Machine-learning estimates for known or invented materials

ML-r2SCAN+rVV10 predicts that the single-layer MoS2/W(100) interface has an unrelaxed work of adhesion of 2.83 J/m^2.
ML-r2SCAN+rVV10 with HSE06 band edges predicts that the BaGeO3(001)/Sr2SnS4(010) heterojunction has a VBM of BaGeO3 relative to Sr2SnS4 of -1.66 eV.
ML-r²SCAN gives the (100) surface of K2HgTe2 (space group I-42d) an E_vac − E_VBM of 4.55 eV.
ML-HSE06 predicts that BaI2O6 (space group P-31m) has a predicted band gap Eg of 4.66 eV.